Estimated by a model fitted to DFT

a P63/mcm Zr5Ge3(0001)/C2/m Ni3Sn4(20-1) junction was studied in ML-predicted r²SCAN+rVV10, where its work of separation equals 2.9 J/m2.

Within ML-predicted r²SCAN+rVV10, a Pm-3m TmIn3(111)/Pm-3n Cr3Si(110) junction is found to have a work of separation of 3.3 J/m2.

a P63/mmc Ti2InN(0001)/Fm-3m HfB12(111) junction was studied in ML-predicted r²SCAN+rVV10, where its work of separation equals 8.6 J/m2.

Al(001)/Si2N2O(110) was studied in ML-predicted r²SCAN+rVV10 (remark: this method failed its lab check), where its work of separation equals 1.6 J/m2.

Within ML-predicted r²SCAN+rVV10, a C2/m BiSe2(100)/I4/mmm K2MgH4(001) junction is found to have a work of separation of 0.4 J/m2.

Within ML-predicted r²SCAN+rVV10, an I4/mmm TaNi2(001)/I41md NbAs(101) junction is found to have a work of separation of 3.6 J/m2.

Within ML-predicted r²SCAN+rVV10, a F-43m CdTe(110)/P3121 Se(10-10) junction is found to have a work of separation of 0.2 J/m2.

Within ML-predicted r²SCAN+rVV10, a P4/mbm Nb3Si2(111)/Pm-3m ErMg(100) junction is found to have a work of separation of 3 J/m2.

Within ML-predicted r²SCAN+rVV10, a Cmcm ScGe(001)/P6/mmm NdGa2(0001) junction is found to have a work of separation of 2.1 J/m2.

Within ML-predicted r²SCAN+rVV10, Pmmn Cu3Ge(001) on Pnma NaMgF3(010) (remark: this method failed a lab check: work of separation) is found to have a work of separation of 0.5 J/m2.

Within ML-predicted r²SCAN+rVV10, Ta(110)/B-terminated ScB2(0001) (remark: this method has passed no lab check, and failed one on pairs that react) is found to have a work of separation of 7.7 J/m2.

a P42/mnm MgF2(110)/F-43m ScNiBi(110) junction was studied in ML-predicted r²SCAN+rVV10, where its work of separation equals 1.1 J/m2.